Properties predicted by machine learning for possibly hypothetical materials (not calculations):

ML-r²SCAN+D3 predicts that a-GaSiAsSbSe (atomic ratio Ga:Si:As:Sb:Se = 9:17:16:21:37) (remark: a learned potential made the glass) has a predicted gap without tail states of 1.45 eV.
ML-HSE06 predicts that a-AsSbTeS (atomic ratio As:Sb:Te:S = 11:12:15:62) (remark: a learned potential made the glass) has a predicted gap without tail states of 1.87 eV.
ML-r2SCAN predicts that a-Si23.6Al9.9Y1.8O64.7 (remark: a learned potential made the glass) has a predicted gap with tail states of 4.75 eV.
ML-r²SCAN+D3 gives amorphous Sb17Se62Te21 (remark: a learned potential made the glass) a predicted gap without tail states of 1.00 eV.
ML-r²SCAN+D3 gives a-GaSbSe (atomic ratio Ga:Sb:Se = 5:14:81) (remark: a learned potential made the glass) a predicted gap without tail states of 1.16 eV.
ML-HSE06 gives a-Ge25.9Al6.4Sr3.2O64.5 (remark: a learned potential made the glass) a predicted gap with tail states of 4.68 eV.
ML-r2SCAN gives amorphous Al52Si28La20 oxide (remark: a learned potential made the glass) a predicted gap with tail states of 4.29 eV.
ML-HSE06 gives amorphous Si64La33Ti3 oxide (remark: a learned potential made the glass) a predicted gap with tail states of 5.44 eV.
ML-r²SCAN+D3 gives a-GaGeTeS (atomic ratio Ga:Ge:Te:S = 3:53:18:26) (remark: a learned potential made the glass) a predicted gap without tail states of 1.24 eV.
ML-r²SCAN+D3 predicts that a-GeSiTeSe (atomic ratio Ge:Si:Te:Se = 25:6:27:42) (remark: a learned potential made the glass) has a predicted gap without tail states of 1.31 eV.
ML-HSE06 predicts that amorphous Se29Sb34Te37 (remark: a learned potential made the glass) has a predicted gap without tail states of 1.41 eV.
ML-r2SCAN predicts that a-Y21Si15.8O63.2 (remark: a learned potential made the glass) has a predicted gap with tail states of 4.57 eV.
ML-HSE06 gives amorphous Sb73Mg16Ti11 oxynitride with 23% N (remark: a learned potential made the glass) a predicted gap with tail states of 2.83 eV.
ML-r²SCAN+D3 gives amorphous Ge18Si22Se60 (remark: a learned potential made the glass) a predicted gap without tail states of 2.01 eV.
ML-r2SCAN gives a-Al14.3Mg11.5Sc8.2Si7O59.1 (remark: a learned potential made the glass) a predicted gap with tail states of 4.17 eV.
ML-r²SCAN+D3 predicts that a-SiAsTeSe (atomic ratio Si:As:Te:Se = 12:12:67:9) (remark: a learned potential made the glass) has a predicted gap without tail states of 1.10 eV.